| Compound | Method | Remark | Work of adhesion (capped at twice the metal surface energy) [J/m2] |
|---|---|---|---|
| Al(001) on NbC(001) (rock salt structure) | ML-r²SCAN+rVV10 | this method failed a lab check | 1.84 |